Predictions of a model fitted to DFT for real and hypothetical materials:

We ran ML-r2SCAN meta-GGA on CuY₁₆Si₃₁ (001) (Fmm2) and found that its surface energy is 1.10 J m⁻².
When Sr₁₀Ge₄AsSe (P1̄) is calculated with ML-r2SCAN+rVV10, quasi-harmonic to first order, the mean linear thermal expansion coefficient at 300 K from r2SCAN is 14.5 10⁻⁶/K.
We ran ML-r2SCANh on La₄P₂O₉ (P1) and found that its total (electronic + ionic) dielectric constant is 13.6.
When a dilute S solute in Mo (Im-3m) is calculated with ML-r2SCAN meta-GGA, the solution energy referenced to the solute's elemental chemical potential is 1.24 eV.
When Au on Te's site in TlAgTe (Pnma) is calculated with ML-HSE06 hybrid DFT (remark: further charges may be stable), the (+/0) thermodynamic transition level above the valence band edge is 0.27 eV.
We ran ML-r2SCAN+rVV10 on amorphous Al91Na9 oxynitride with 19% N (remark: a learned potential made the glass) and found that its modulus of elasticity is 157 GPa.
We ran ML-HSE06 with spin-orbit coupling where it matters, averaged at 300 K, over all directions on Li₂Ge₂S₅ (Imm2) (carriers: holes) and found that its ⟨mh*⟩ (HSE06) is 1.10 m_e.
We ran ML-r2SCAN+rVV10 on TaPdCl₄ (P1̄) and found that its predicted VBM–CBM gap is 0.60 eV.
When the neutral Se vacancy in Mg₉K₆Te₄Se₁₄ (C2) (Se-rich regime) is calculated with ML-r2SCAN meta-GGA, the formation enthalpy is 0.65 eV.
We ran ML-HSE06 hybrid DFT on the (110) surface of LaVO2(SeO3)2 (Aem2) (from the bulk band edges) and found that its ionization energy is 7.93 eV.
We ran ML-r2SCAN with HSE06 band edges on the Nb vacancy in Nb₂ZrCdO₈ (P2) (at the allowed chemical potentials that minimize its formation energy) (remark: further charges may be stable) and found that its formation energy with the Fermi level at midgap is 5.22 eV.
When TlNaTe₂ (P6̄m2) is calculated with ML-HSE06 hybrid DFT, the predicted VBM–CBM gap is 0.00 eV.
We ran ML-r2SCAN with HSE06 band edges on the NbPtSi/CdZnTe₂(001) interface (remark: this method failed a lab check) and found that its Schottky barrier to the conduction band is 0.86 eV.
When Sc₃SiS₂ (P1̄) is calculated with ML-DFT (PBEsol), the electrical resistivity at 300 K is 19.7 μΩ·cm.
When a bilayer of LuPS₄ is calculated with ML-r2SCAN+rVV10 (remark: this method failed a lab check), the separation energy per unit area is 0.228 J m⁻².
We ran ML-r2SCAN+rVV10 on Nb₂YK₂CsO₈ (0001) (P3̄) (from the bulk band edges) and found that its ionization energy is 6.35 eV.